Task: estimate the ML-DFT (r2SCAN) result for a crystalline IrRu gate on amorphous hafnium silicate (remark: a learned potential made the glass).
Answer: unrelaxed work of adhesion 0.86 J m⁻²

Q: What does ML-r²SCAN+rVV10 with HSE06 band edges give for ML molybdenum disulfide supported on zirconium carbide (100) (remark: this method failed a lab check)?
A: The n-type Schottky barrier is 0.17 eV.

Q: What does ML-hybrid DFT (HSE06) give for an I atom occupying a Se lattice site in K$_{2}$GeSe$_{3}$ (P-1) (remark: further charges may be stable)?
A: The (1+/0) donor level above the valence band is 1.56 eV.

Task: estimate the ML-DFT (r2SCAN) result for a La$_{3}$Pd gate on amorphous hafnium silicate (remark: a learned potential made the glass; this method failed a lab check).
Answer: eWF 3.70 eV

Q: What does ML-r²SCAN+rVV10 give for the (011) ZrGaCuS$_{3}$ surface (Cmcm)?
A: The surface energy is 0.46 J m⁻².

Q: What does ML-hybrid DFT (HSE06) give for amorphous Sb70Al25Y5 oxide (remark: a learned potential made the glass)?
A: The estimated electronic gap counting tail states is 3.73 eV.

Task: estimate the ML-DFT (r2SCAN) result for Sc3Zr4Ir4Cu3Zn3Sb4 (C2).
Answer: estimated band gap 0.38 eV

Task: estimate the ML-HSE06 + SOC result for GaAs0.6875P0.3125/MgS0.25Se0.75 on InP(001) (remark: this method failed a lab check).
Answer: conduction band discontinuity ΔE$_{c}$ (positive if higher in MgS$_{0.25}$Se$_{0.75}$) 0.63 eV